Formula  Method  Remark  n-type Schottky barrier height [eV]
1L-GeSe contacted by Sn(100)  ML-r²SCAN+rVV10 with HSE06 band edges  this method failed a lab check  0.90
monolayer PtTe2 on Os(0001)  ML-r²SCAN+rVV10 with HSE06 band edges  this method failed a lab check  1.02
1L-BiOCl contacted by Tl(0001)  ML-r²SCAN+rVV10 with HSE06 band edges  this method failed a lab check  -0.42
1L-WSi2N4 contacted by Ta2Se  ML-r²SCAN+rVV10 with HSE06 band edges  this method failed a lab check  0.84